In0.3125Ga0.6875P/Al0.625Ga0.375As0.25Sb0.75 on GaAs0.625Sb0.375(001)
functional: ML-HSE06 with spin–orbit coupling
remark: this method failed a lab check
VBO (In0.3125Ga0.6875P − Al0.625Ga0.375As0.25Sb0.75): -0.68 eV

Al0.0625Ga0.9375As0.375P0.625/In0.0625Al0.9375As0.1875P0.8125 on Ge(110)
functional: ML-HSE06 with spin–orbit coupling
remark: this method failed a lab check
VBO (Al0.0625Ga0.9375As0.375P0.625 − In0.0625Al0.9375As0.1875P0.8125): 0.58 eV

Si0.15625Ge0.84375/Al0.3125Ga0.6875As on Si0.9375Sn0.0625(001)
functional: ML-HSE06 with spin–orbit coupling
remark: this method failed a lab check
VBO (Si0.15625Ge0.84375 − Al0.3125Ga0.6875As): 0.62 eV

Al0.25Ga0.75N/In0.1875Al0.75Ga0.0625N on AlN(0001)
functional: ML-HSE06 with spin–orbit coupling
remark: this method failed a lab check
VBO (Al0.25Ga0.75N − In0.1875Al0.75Ga0.0625N): 0.07 eV

Si0.28125Ge0.71875/Zn0.75Mg0.25Se on GaAs(001)
functional: ML-HSE06 with spin–orbit coupling
remark: this method failed a lab check
VBO (Si0.28125Ge0.71875 − Zn0.75Mg0.25Se): 1.51 eV

ZnSe/Si0.875Ge0.125 on Ge(110)
functional: ML-HSE06 with spin–orbit coupling
remark: this method failed a lab check
VBO (ZnSe − Si0.875Ge0.125): -0.99 eV

In0.5625Ga0.4375As/AlAs0.5Sb0.5 on InP(110)
functional: ML-HSE06 with spin–orbit coupling
remark: this method failed a lab check
VBO (In0.5625Ga0.4375As − AlAs0.5Sb0.5): 0.05 eV

InP0.5625Sb0.4375/In0.125Al0.875Sb on InP(001)
functional: ML-HSE06 with spin–orbit coupling
remark: this method failed a lab check
VBO (InP0.5625Sb0.4375 − In0.125Al0.875Sb): -0.11 eV

In0.75Ga0.25As0.25Sb0.75/Al0.375Ga0.625Sb on GaAs(001)
functional: ML-HSE06 with spin–orbit coupling
remark: this method failed a lab check
VBO (In0.75Ga0.25As0.25Sb0.75 − Al0.375Ga0.625Sb): 0.19 eV

In0.625Ga0.375P0.875Sb0.125/InAs0.125P0.875 on AlSb(001)
functional: ML-HSE06 with spin–orbit coupling
remark: this method failed a lab check
VBO (In0.625Ga0.375P0.875Sb0.125 − InAs0.125P0.875): 0.27 eV

Al0.125Ga0.875As/In0.4375Ga0.5625As on CdTe(110)
functional: ML-HSE06 with spin–orbit coupling
remark: this method failed a lab check
VBO (Al0.125Ga0.875As − In0.4375Ga0.5625As): 0.06 eV

In0.25Ga0.75As/Al0.8125Ga0.1875As0.25P0.75 on GaAs(001)
functional: ML-HSE06 with spin–orbit coupling
remark: this method failed a lab check
VBO (In0.25Ga0.75As − Al0.8125Ga0.1875As0.25P0.75): 0.80 eV

Ge/In0.375Ga0.625As on InP(001)
functional: ML-HSE06 with spin–orbit coupling
remark: this method failed a lab check
VBO (Ge − In0.375Ga0.625As): 0.60 eV

GaAs0.5Sb0.5/Al0.125Ga0.875As0.5625Sb0.4375 on InP(001)
functional: ML-HSE06 with spin–orbit coupling
remark: this method failed a lab check
VBO (GaAs0.5Sb0.5 − Al0.125Ga0.875As0.5625Sb0.4375): 0.08 eV

InAs0.1875P0.8125/GaAs0.1875Sb0.8125 on GaSb(001)
functional: ML-HSE06 with spin–orbit coupling
remark: this method failed a lab check
VBO (InAs0.1875P0.8125 − GaAs0.1875Sb0.8125): -0.70 eV

In0.5625Al0.0625Ga0.375P/GaAs on Ge(110)
functional: ML-HSE06 with spin–orbit coupling
remark: this method failed a lab check
VBO (In0.5625Al0.0625Ga0.375P − GaAs): -0.46 eV

Hg0.6875Cd0.3125Te/Cd0.625Mg0.375Te on CdTe(110)
functional: ML-HSE06 with spin–orbit coupling
remark: this method failed a lab check
VBO (Hg0.6875Cd0.3125Te − Cd0.625Mg0.375Te): 0.58 eV

In0.5625Al0.4375As0.3125Sb0.6875/In0.1875Al0.8125Sb on In0.5625Al0.4375Sb(001)
functional: ML-HSE06 with spin–orbit coupling
remark: this method failed a lab check
VBO (In0.5625Al0.4375As0.3125Sb0.6875 − In0.1875Al0.8125Sb): 0.06 eV

In0.0625Al0.6875Ga0.25Sb/GaSb on ZnTe(001)
functional: ML-HSE06 with spin–orbit coupling
remark: this method failed a lab check
VBO (In0.0625Al0.6875Ga0.25Sb − GaSb): -0.28 eV

Si0.59375Ge0.40625/Si0.4375Ge0.5625 on Si0.75Ge0.25(001)
functional: ML-HSE06 with spin–orbit coupling
remark: this method failed a lab check
VBO (Si0.59375Ge0.40625 − Si0.4375Ge0.5625): -0.17 eV

GaAs0.5P0.5/Al0.25Ga0.75As0.625Sb0.375 on GaAs(001)
functional: ML-HSE06 with spin–orbit coupling
remark: this method failed a lab check
VBO (GaAs0.5P0.5 − Al0.25Ga0.75As0.625Sb0.375): -0.58 eV

In0.125Al0.5Ga0.375As/In0.4375Al0.4375Ga0.125P on Ge(110)
functional: ML-HSE06 with spin–orbit coupling
remark: this method failed a lab check
VBO (In0.125Al0.5Ga0.375As − In0.4375Al0.4375Ga0.125P): 0.54 eV

Si/Si0.8125Ge0.15625Sn0.03125 on Si(110)
functional: ML-HSE06 with spin–orbit coupling
remark: this method failed a lab check
VBO (Si − Si0.8125Ge0.15625Sn0.03125): -0.31 eV

Hg0.4375Cd0.5625Se0.8125Te0.1875/InAs0.75Sb0.25 on InAs(001)
functional: ML-HSE06 with spin–orbit coupling
remark: this method failed a lab check
VBO (Hg0.4375Cd0.5625Se0.8125Te0.1875 − InAs0.75Sb0.25): -0.50 eV